Estimates, from a fitted model

ML-estimated E_g [eV]
NaGd0.94Ga0.06S2 is 3.58
BiTeI0.95Cl0.05 is 0.44
K0.92Rb0.08PrSe4 is 1.66
OsAs0.4In0.6S (P21/c) is 0.96
Se0.96O0.04 (P3_221) is 1.90
K3P7 is 2.19
Mg0.32Mn0.68CN2 is 3.63
Sr0.9Ba0.1Cu2O2 is 3.25
Rb2ZnSn2S6 is 2.74
Cu0.65Ga0.62Ge0.3773Sn0.0077S2 is 2.33
Al0.7In0.3N is 3.69
As2Se5 is 1.80
RbAgBr2 is 3.46
La5As2Cl3O9 is 4.29
Ba1.71Ca0.29NiWO6 (I4/m) is 3.17
Be0.85Co0.15Br2 is 3.86
BiPO3 is 3.28
KZn2LaCl2O3 is 4.91
In5IS7 is 2.11
Ba0.91Sr0.09HfAs2O8 is 4.94
NdBe2B5O11 is 6.84
Na2Al3AgSe6 is 2.86
In0.8Ga0.2S is 2.02
Na(SbS2)2 (P-1) is 1.85